Properties predicted by machine learning for possibly hypothetical materials (not calculations)

compound  functional  remark  interface separation energy [J/m²]
Pt3Sn(111) on HfO2(−111) (baddeleyite structure)  ML-r²SCAN+rVV10  this method failed a lab check  1.1
Na(110) on Na2O(110) (antifluorite structure)  ML-r²SCAN+rVV10  this method failed a lab check  0.6
W-terminated W2B (001) (CuAl2 structure) with a Cr (110) overlayer  ML-r²SCAN+rVV10  this method failed a lab check  5.2
NbSi2 (11−21) (C40 structure) with a Tl (0001) overlayer  ML-r²SCAN+rVV10  this method failed a lab check  1.4
SiC (110) (zinc blende structure) with a Cr (110) overlayer  ML-r²SCAN+rVV10  this method failed a lab check  3.9
Sr-terminated SrZrO3 (101) (orthorhombic perovskite structure) with a RuAl (110) overlayer  ML-r²SCAN+rVV10  this method failed a lab check  1.1
VB (111) (CrB structure) with a Cd (0001) overlayer  ML-r²SCAN+rVV10  this method failed a lab check  1.9
SrF2 (111) (fluorite structure) with a Co (0001) overlayer  ML-r²SCAN+rVV10  this method failed a lab check  0.5
YAlO3 (100) (orthorhombic perovskite structure) with a Fe (110) overlayer  ML-r²SCAN+rVV10  this method failed a lab check  1.7
LaOBr (001) (matlockite structure) with an Ag (111) overlayer  ML-r²SCAN+rVV10  this method failed a lab check  0.4
RuO2 (101) (rutile structure) with a W (110) overlayer  ML-r²SCAN+rVV10  this method failed a lab check  4.4
SiC (10−10) (4H structure) with a Ca (001) overlayer  ML-r²SCAN+rVV10  this method failed a lab check  2.4
LaOCl (001) (matlockite structure) with an AgMg (110) overlayer  ML-r²SCAN+rVV10  this method failed a lab check  0.3
Si-terminated La2SiO5 (010) (X1 oxyorthosilicate structure) with an In (101) overlayer  ML-r²SCAN+rVV10  this method failed a lab check  0.6
VC (110) (rock salt structure) with a Pt (001) overlayer  ML-r²SCAN+rVV10  this method failed a lab check  4.8
HfO2 (101) (tetragonal zirconia structure) with a Cd (0001) overlayer  ML-r²SCAN+rVV10  this method failed a lab check  0.5